# Surrogate-model predictions for known or invented materials

ML-r2SCAN+SOC run on Sb8H8BrN3O2S (#2) finished: spin-splitting parameter α of the conduction band = 0.0000 eV Å
ML-r2SCAN run on TcTi15Se32 (#8) finished: V/N = 22.9 Å³/atom